All values below are estimates from a machine-learned model of what the named method would give, not calculations or measurements. Some random noise has been added.

In ML-r²SCAN, the separation energy per unit area (after relaxation, impurity kept on the side that minimizes the energy) associated with the Ir(001)/Al2O3(100) (β-gallia structure) boundary decorated with 1.1e15 atoms/cm² of O (remark: not checked against measurements) is 0.0 J m-2.
The work of separation (relaxed separated slabs minus the joined interface, per unit area, with the impurity on its preferred side) for the Sb(0001)/Ni2Si(100) (Co2Si type) boundary decorated with Cr at a dose of 5.4e14 cm^-2 (remark: not checked against measurements), according to ML-r²SCAN, is about 1.5 J m-2.
The ML-r²SCAN relaxed work of adhesion for the interface between Au(001) and Pd2Si(11-21) (Fe2P type) containing 2.8 atoms/nm² of H (remark: not checked against measurements) is 1.54 J m-2.
For reference, the ML-r²SCAN dopant segregation energy (positive if the dopant prefers the semiconductor interior to every interface site) for the Zn0.7Zr0.3O1.3/Si(100) interface with Se occupying one Si site (remark: an idealized interface; a learned potential made the glass) is -0.8 eV.
